Predictions of a model fitted to DFT for materials that may not exist (not calculations).

ordered Mn3GeTe0.5Se1.5 (P-3m1, #164)
functional: ML-r2SCAN+rVV10
ε_2^inter(1 eV): 12.7